Machine-learning estimates, not calculations

Formula & Method & Remark & Work of separation [J/m²] \\
\hline
CuZn(110) on MoSi2(101) (molybdenum disilicide structure) & ML-estimated r²SCAN+rVV10 & this method has passed no lab check, and failed one on pairs that react & 3 \\
V (110) on top of BiInO$_{3}$ (010) & ML-estimated r²SCAN+rVV10 & this method failed a lab check: work of separation & 4 \\
WSi$_{2}$ (001) on top of AgInTe$_{2}$ (110) & ML-estimated r²SCAN+rVV10 & this method failed a lab check: work of separation & 1.2 \\
GaP (110) on top of ThOS (001) & ML-estimated r²SCAN+rVV10 & - & 0.4 \\